Rough figures, taken from calculations and perturbed at random.

The approximate r2SCAN meta-GGA value of the ΔE relative to the closest pair (lowest found, q = -3, d = 4.06 Å) for a vacancy–F defect pair (V(Zr)–F(O)) in O4SiZr (I41/amd, tetragonal) is about 1.6 eV.
Approximate r2SCAN meta-GGA energy change on moving the impurity from the main interface site to the Al site in the second atomic layer of AlN for Al- or Ga-site Mg at the AlN-on-GaN(0001) interface (sheet concentration of 2.85×10¹⁴ atoms/cm²): about 0.0 eV.
System: hexagonal Be(0001) on a TiSi2(001) (Fddd) substrate; functional: approximate r2SCAN+rVV10; work of separation per unit area: 2.59 J/m2.
If approximate r2SCAN meta-GGA is used for N replacing As at the interface between AlAs and the GaAs(001) substrate (sheet concentration of 1.56×10¹⁴ atoms/cm²), the resulting energy of segregation to the interface from within GaAs is about -1.24 eV.
Applied to the GaAs/Ge(001) heterojunction with F incorporated interstitially at the interface (sheet concentration of 0.78×10¹⁴ atoms/cm²), approximate r2SCAN meta-GGA gives the energy of segregation to the interface from within GaAs as -0.10 eV.
Modelling a Se–Ga defect pair (Se(Si)–Ga(Si)) in Si-I with approximate HSE06 hybrid DFT, one finds that the (+/0) charge transition level below the CBM is 0.3 eV.
Question: For As replacing P at the interface between In0.5Al0.5P and the In0.5Ga0.5P(001) substrate (sheet concentration of 1.55×10¹⁴ atoms/cm²), what is the energy of segregation to the interface from within In0.5Al0.5P in approximate HSE06 hybrid DFT? Answer: about -0.1 eV.
According to approximate r2SCAN meta-GGA, the Em along [1 -1 -1] for H(i) diffusion in rhombohedral LiO3Ta (R3c, rhombohedral, singly positive) equals about 0.39 eV.
